O4PV (100) (I4_1md) by ML-DFT (r2SCAN) -> ionization energy 5.59 eV
Mo15O42(PO4)2 (R-3), (0001) surface by ML-DFT (r2SCAN) -> ionization energy 8.68 eV